ML estimates for known or invented materials.

We ran ML-DFT-r2SCAN on BaTiGeO5 (No. 15) and found that its estimated band gap volume deformation potential is -2.83 eV.

We ran ML-DFT-r2SCAN on Y3BeCrS7 (No. 173) and found that its estimated band gap volume deformation potential is 2.55 eV.

We ran ML-r²SCAN+U on La4CrGa3O12 (No. 2) and found that its estimated band gap volume deformation potential is -1.17 eV.

When FeBi2Te4 (No. 12) is calculated with ML-r²SCAN+rVV10, the estimated band gap volume deformation potential is 1.19 eV.

When Bi3In4S10 (No. 2) is calculated with ML-DFT-r2SCAN, the estimated band gap volume deformation potential is 1.10 eV.

When SrSi2O5 (No. 15) is calculated with ML-DFT-r2SCAN, the estimated band gap volume deformation potential is -7.77 eV.

We ran ML-r²SCAN+U on Ba2LaCrO6 (No. 14) and found that its estimated band gap volume deformation potential is 0.37 eV.

We ran ML-DFT-r2SCAN on MgLiScS3 (No. 11) and found that its estimated band gap volume deformation potential is 1.87 eV.

When CaAlCoO4 (No. 107) is calculated with ML-r²SCAN+U, the estimated band gap volume deformation potential is -1.80 eV.

When MgGa2Te4 (I-4) is calculated with ML-r²SCAN+rVV10, the estimated band gap volume deformation potential is 2.02 eV.

When Rb2HgAs2Se6 (No. 5) is calculated with ML-r²SCAN+rVV10, the estimated band gap volume deformation potential is 1.55 eV.

When Al13Sb15 (P-1) is calculated with ML-r²SCAN+U, the estimated band gap volume deformation potential is -0.53 eV.